All values below are estimates from a machine-learned model of what the named method would give, not calculations or measurements. Some random noise has been added.

Our ML-estimated HSE06 estimate of the incremental binding energy (separate cluster and interstitial minus the combined complex, all neutral) for a single Co interstitial added to a single InV defect in germanium is 2.9 eV.
If ML-estimated r2SCAN is used for Be on the Si sublattice at the SiGe(110) face beneath a layer of ErSb (remark: an idealized interface), the resulting segregation energy (dopant energy at the best interface site minus that inside the semiconductor) is -0.6 eV.
Next is the NbPt2/Si(110) interface with a substitutional Se atom (remark: an idealized interface), where ML-estimated r2SCAN puts the segregation energy per dopant atom at -2.1 eV.
For reference, the ML-estimated HSE06 binding energy (neutral pair relative to its separate neutral parts, positive if bound) for the nearest-neighbour pair of Zn on a host lattice site and Mo at an interstitial site in C (Fd-3m) is 5.2 eV.
We consider the Si monovacancy adjacent to a single Cr interstitial in silicon, for which the ML-estimated HSE06 neutral-state binding energy is 3.1 eV.
